Bi2AlLiRb2 in No. 72, Pb dopant on a Bi site | ML-HSE06 (remark: further charges may be stable) | trap level E_t − E_v (+/0): 0.0 eV
Cu7CdZn8Ge14O44 in No. 15, evaluated at temperature T = 300 K | ML-r²SCAN | isotopically pure lattice thermal conductivity: 4 W/(m K)
nickel triphosphide deposited on AlGaN2 (0001) | ML-r2SCAN with HSE06 band edges (remark: this method failed a lab check) | Φ_Bn: 1.4 eV
monolayer WSe2 on ZrSiS | ML-r2SCAN+rVV10 with HSE06 band edges (remark: this method failed a lab check) | Φ_Bn: 1.4 eV
Cr15Fe3Co12Cu2Rh8 in C2/m, (20-1) surface | ML-RPBE | energy of adsorption of OH (GGA-RPBE): -0.8 eV
amorphous Si0.54Al0.33Ge0.13O1.835 | ML-r2SCAN with HSE06's shift (remark: a learned potential made the glass; this method failed a lab check) | predicted optical gap E_opt from Tauc extrapolation: 5.6 eV
SnAu12Ag3 in No. 123 | ML-r²SCAN | plasma frequency: 6.7 eV
amorphous Co0.67Al0.07P0.26 | ML-r²SCAN (remark: a learned potential made the glass; the modulus is about 15% above a fully relaxed glass's) | elastic modulus: 175 GPa
amorphous As0.54S0.46 | ML-r2SCAN+D3 (remark: a learned potential made the glass) | predicted E_g excluding tail states: 1.8 eV
silicon triboride (110) on an indium arsenide (110) substrate | ML-r2SCAN+rVV10 (remark: this method failed a lab check) | work of separation per unit area: 1.6 J/m2
InAs0.5P0.5–aluminum phosphide heterointerface (substrate: AlP(001)) | ML-HSE06+SOC (remark: this method failed a lab check) | band offset CBM(second layer) − CBM(first layer): 0.2 eV
AlScMnS4 in No. 74 | ML-r²SCAN | hole effective mass m_h*: 0.9 m0
Sr4MnVS7 in P2/m | ML-PBEsol | room-temperature resistivity: 163 uOhm cm
amorphous aluminum calcium oxynitride (Ca/(Al+Ca) = 0.47, N/(N+O) = 0.27) | ML-r2SCAN with HSE06's shift (remark: a learned potential made the glass; this method failed a lab check) | predicted optical gap E_opt from Tauc extrapolation: 4.0 eV
Y4BaS3 in Pm-3m | ML-r²SCAN | room-temperature resistivity: 58 uOhm cm
strontium stannate–lanthanum scandate heterointerface (substrate: SrSnO3(001)) | an ML model of a dielectric-dependent hybrid+SOC (remark: this method failed a lab check) | band offset CBM(second layer) − CBM(first layer): 2.5 eV
scandium (0001)/quartz-type silica (0001) interface | ML-r2SCAN+rVV10 with HSE06 band edges | Φ_Bn: 1.5 eV
pentaniobium trisilicide (110)/calcium sulfide (100) stack | ML-r2SCAN+rVV10 with HSE06 band edges (remark: this method failed a lab check) | Φ_Bn: 0.4 eV
amorphous Mo0.66P0.34 | ML-r²SCAN (remark: a learned potential made the glass) | formation energy per atom: -0.2 eV per atom
amorphous Ge0.22Te0.78 | ML-HSE06 (remark: a learned potential made the glass) | predicted E_g excluding tail states: 1.2 eV
amorphous Ge0.43As0.09Se0.48 | ML-r2SCAN+rVV10 (remark: a learned potential made the glass) | formation energy per atom: -0.1 eV per atom
AlFeAu2 in No. 123 | ML-r²SCAN | predicted band gap E_g: 0.0 eV
Au3Sr4Si5 in No. 187, (10-13) facet | ML-r²SCAN | WF: 3.4 eV
Sc2YSr12O15 in No. 164 | ML-r²SCAN | heat of formation: -3.0 eV per atom